Sc4YSbSe2 (space group I-4); ML-r2SCAN; shear modulus G: 38 GPa
tantalum silicon oxide glass (Ta0.75Si0.25O2.375); ML-r2SCAN+rVV10 (remark: a learned potential made the glass); Young's modulus E: 83 GPa
P-3m1 Ge2As2Te5(0001) on Pmc21 ScAlN2(100) [wurtzite (11-20)]; ML-r2SCAN+rVV10 with HSE06 band edges; E_v(Ge2As2Te5) - E_v(ScAlN2): 0.8 eV
orthorhombic Ca2Rh2Cu(001) surface (space group Immm); ML-r2SCAN; vacuum work function: 2.0 eV